Crystal  Space group  Theory  Electron-phonon resistivity at 300 K [μΩ cm]
B30Co28Hf7V  I41/acd  ML-r2SCAN meta-GGA  60
Ni2CuC2  P4/mbm  ML-r2SCAN meta-GGA  24.0
Ca2NNa4  P-3m1  ML-r2SCAN meta-GGA  5.5
PSb2TeY4  P2/m  ML-PBEsol + SOC  21.5
As8Ca3Eu3Ge4  R-3m  ML-PBEsol + SOC  86
Er3Nd2Se6  C2/m  ML-r2SCAN meta-GGA  32.0
P4SSc5  I4/m  ML-r2SCAN meta-GGA  14.6
Cu3Ga2Rh3Sr  P-3m1  ML-r2SCAN meta-GGA  14.6